| Crystal | Functional | Remark | Mass density [g/cm^3] |
|---|---|---|---|
| amorphous silicon aluminum titanium oxide (Al/(Si+Al+Ti) = 0.28, Ti/(Si+Al+Ti) = 0.03) | ML-r²SCAN+rVV10 | a learned potential made the glass | 2.41 |
| a-Te-Ge-Sb (38 at.% Ge and 21 at.% Sb, balance Te) | ML-r²SCAN+rVV10 | a learned potential made the glass | 5.65 |
| amorphous Ta83Zn17 oxide | ML-r²SCAN+rVV10 | a learned potential made the glass | 7.45 |
| amorphous silicon boron barium lanthanum oxide (B/(Si+B+Ba+La) = 0.27, Ba/(Si+B+Ba+La) = 0.2, La/(Si+B+Ba+La) = 0.08) | ML-r²SCAN+rVV10 | a learned potential made the glass | 3.47 |
| Lu-Ti-Sn metallic glass (22 at.% Ti and 11 at.% Sn, balance Lu) | ML-r2SCAN | a learned potential made the glass | 9.77 |
| amorphous Al60Si29Mg11 oxide | ML-r²SCAN+rVV10 | a learned potential made the glass | 2.87 |
| amorphous B62Si38 oxynitride with 39% N | ML-r²SCAN+rVV10 | a learned potential made the glass | 2.14 |
| a-HfYAlON (27.3 at.% Hf, 5.8 at.% Y, 5.8 at.% Al, 39.1 at.% O and 22 at.% N) | ML-r²SCAN+rVV10 | a learned potential made the glass | 8.41 |
| a-Ge-Te-Sb (29 at.% Te and 22 at.% Sb, balance Ge) | ML-r²SCAN+rVV10 | a learned potential made the glass | 5.62 |
| amorphous Zr37Pt36Cu19Y8 | ML-r2SCAN | a learned potential made the glass | 10.81 |
| a-SiYON (25.8 at.% Si, 11.6 at.% Y, 50.1 at.% O and 12.5 at.% N) | ML-r²SCAN+rVV10 | a learned potential made the glass | 3.48 |
| amorphous indium gallium germanium oxide (Ga/(In+Ga+Ge) = 0.2, Ge/(In+Ga+Ge) = 0.08) | ML-r²SCAN+rVV10 | a learned potential made the glass | 6.42 |